Machine-learning estimates, not calculations

{"formula": "4H-SiC", "case": "Re_C–V_C complex carrying total charge +2", "xc": "ML-estimated HSE06", "kinetic barrier to long-range diffusion [eV]": 4.83}
{"formula": "YOF", "case": "mobile interstitial Ar in charge state 0, rhombohedral", "xc": "ML-HSE06", "migration energy [eV]": 1.32}